H-La glass (26 at.% La, balance H, 2.115 g/cc)
functional: ML-r2SCAN+rVV10
remark: a learned potential made the glass
E: 81 GPa

BeCu on Ge(110)
functional: ML-r2SCAN
interface energy per unit area: 1.2 J m-2

triclinic C4H14N2O16Se6Be2 (P-1, No. 2)
functional: ML-r2SCAN+rVV10
formation energy: -0.8 eV atom⁻¹

tellurium tungsten hafnium oxide glass (W/(Te+W+Hf) = 0.41, Hf/(Te+W+Hf) = 0.16)
functional: ML-r2SCAN
remark: a learned potential made the glass
total dielectric constant (electronic + ionic): 16

BiScO3–PbTiO3 heterointerface, coherently strained to (001)-oriented GdScO3
functional: an ML model of a dielectric-dependent hybrid with spin–orbit coupling
remark: this method failed a lab check
valence band offset (BiScO3 relative to PbTiO3): -0.2 eV

bandylite (Cu[B(OH)4]Cl)
functional: ML-r2SCAN and HSE06
static dielectric constant ε0: 6.2

Zr2TiGa6As8Ir2Rh3 (Amm2)
functional: ML-r2SCAN
estimated bandgap: 0.0 eV

Gd9Zn2Cd2As3O13 (P-1)
functional: ML-r2SCAN
electron effective mass m*: 0.5 m_e

TbPd4As2 (P42/mnm)
functional: ML-r2SCAN
resistivity ρ at 300 K: 52 μΩ·cm

cubic TbPtSb (F-43m, No. 216), tin on the antimony site, in the growth environment that most promotes this defect
functional: ML-r2SCAN with HSE06 band edges
remark: further charges may be stable
formation energy with the Fermi level at midgap: -0.4 eV

Ag2ScSi2 (C2/m)
functional: ML-r2SCAN
bulk modulus: 104 GPa

monoclinic Zr2RuO6 (P2_1/c, No. 14)
functional: ML-r2SCAN
electron effective mass m*: 7 m_e